Q: What does ML-r²SCAN give for BaCaNiSc2 (space group P4/mmm)?
A: The reflectance (dip in reflectance) is 47.6 %.

Task: estimate the ML-r²SCAN+rVV10 result for AuBa2Sb3 (space group Fmmm).
Answer: Young's modulus 45.8 GPa

Task: estimate the ML-r²SCAN result for La7Tb (space group Fm-3m).
Answer: reflectance (550 nm) 72.0 %

Task: estimate the ML-HSE06 result for Li2Mn3O14P4 (space group P-1).
Answer: birefringence 0.021